Estimates, from a fitted model

# ML-estimated elastic modulus [GPa]; ML-estimated formation enthalpy [eV/atom]; ML-estimated modulus of compression [GPa]; ML-estimated shear modulus [GPa]
CaGaGe$_{2}$P, 102, -0.54, 64, 42.0
Ca$_{3}$SnAs, 68, -0.98, 44, 28.1
AuVO3, 49.7, -1.53, 48, 19.0
Ca$_{6}$La$_{4}$ZrPb$_{4}$O$_{22}$, 145, -2.78, 120, 57
ScPb$_{3}$, 32.3, -0.33, 52, 11.6
F, 8.9, -0.22, 4.0, 3.52
Ta7C6, 468, -0.73, 310, 192
ZnI$_{3}$, 16.5, -0.61, 12, 6.3
CaAl$_{2}$Fe$_{3}$, 137, -0.21, 100, 55
In$_{5}$Ni$_{4}$Pt, 147, -0.31, 120, 54
Ti$_{2}$AlC$_{0.45}$N$_{0.55}$, 289, -1.01, 160, 122
Si$_{0.06}$Ge$_{0.94}$, 118, -0.03, 76, 51